Output of a DFT surrogate for known or invented materials (not calculations):

ML-r²SCAN gives the (331) surface of Ti4Be2O [Fd-3m] a work function of 3.72 eV.
ML-HSE predicts that a substitutional sulfur impurity at the bismuth site in Bi2Ba4O [I4mm, #107] (remark: further charges may be stable) has a transition level above valence band (+1/0) of 1.03 eV.
ML-r²SCAN gives Ti3SiN [Pm-3m, #221] a formation energy of -1.08 eV per atom.
ML-r²SCAN predicts that a neutral vacancy on the barium sublattice in In6Ag3Ba2 [P-62m, #189] (Ba-rich) has a formation energy of 2.99 eV.
ML-r²SCAN gives the (110) surface of Ti3Ge [Pm-3m, #221] a work function of 3.56 eV.
ML-r²SCAN predicts that Sc4Ga3Si3Pd2 [I4mm, #107] has a plasma frequency of 2.61 eV.
ML-r2SCAN+rVV10 gives C19F16BrP [Cm, #8] a formation energy of -0.77 eV per atom.
ML-r²SCAN predicts that the crystalline W3YC4–a-HfSiO4 interface, with 4.5 O/nm² at the interface (remark: a learned potential made the glass; this method failed a lab check) has an effective work function of 4.16 eV.
ML-r²SCAN predicts that K2Bi2US6 [I-42m] has a mean lattice thermal conductivity with one isotope of each element at 300 K by the Boltzmann equation in r2SCAN of 1.02 W/(m K).
ML-r2SCAN+rVV10 with HSE06 band edges gives Pnma Co2Si(001) on I41/amd ZrSiO4(110) (remark: this method failed a lab check) an electron barrier of 1.85 eV.
ML-HSE predicts that CuHo2B8O16 [Pbam, #55] (remark: 4f levels left out) has a predicted band gap of 4.50 eV.
ML-r2SCAN+rVV10 predicts that ZnSe2(100) [Pa-3] on SrBi2Ta2O9(110) [Cmc21] (remark: this method failed a lab check) has a work of separation of 0.62 J/m².